Predictions of a model fitted to DFT for materials that may not exist (not first-principles results)

We ran ML-r2SCAN+U on the point defect V_O^{×} in high-temperature tetragonal La2NiO4 (O-rich growth conditions) and found that its defect formation enthalpy ΔHf is 4.69 eV.

We ran ML-HSE on the point defect Mg_Nd in rhombohedral TlNdS2 (space group R-3m) (remark: further charges may be stable; 4f levels left out) and found that its acceptor ionization energy (-1/0) is 0.00 eV.

We ran ML-r2SCAN+rVV10 on triclinic SrV4O10 (space group P-1) and found that its predicted band gap Eg is 0.47 eV.

When triclinic NaRb3RuO6 (space group P1) is calculated with ML-r2SCAN and HSE06, the ε(0) is 9.5.

We ran ML-r2SCAN+rVV10 with HSE06 band edges on 1L-HfS2 supported on Ta(111) (remark: this method failed a lab check) and found that its n-type SBH is 0.45 eV.

We ran ML-r2SCAN+U on rhombohedral SrAgTiTaO6 (space group R3) (for T = 300 K) and found that its lattice thermal conductivity κl in the absence of isotopic disorder is 2.84 W/(m K).

We ran ML-r²SCAN on orthorhombic Rh5Sn2Ge (space group Pbam) and found that its shear modulus is 68 GPa.

We ran ML-r2SCAN on a learned potential's paths on oxygen vacancy (V_O) diffusion in orthorhombic Fe2O7 (space group Pbam) (path: the easiest) and found that its migration energy is 0.74 eV.